{"formula": "non-crystalline Ti₀.₄₈Si₀.₃₇Al₀.₁₅O₁.₀₂₃N₀.₆₀₁", "xc": "an ML model of a learned potential", "mass density [g/cm³]": 3.52}
{"formula": "amorphous As58Y42 oxynitride with 12% N", "xc": "an ML model of a learned potential", "mass density [g/cm³]": 4.59}
{"formula": "amorphous Sb58La42 oxide", "xc": "an ML model of a learned potential", "mass density [g/cm³]": 5.21}
{"formula": "non-crystalline (SiO₂)₀.₆₄(Al₂O₃)₀.₁₆₃(MgO)₀.₁₉₈", "xc": "an ML model of a learned potential", "mass density [g/cm³]": 2.46}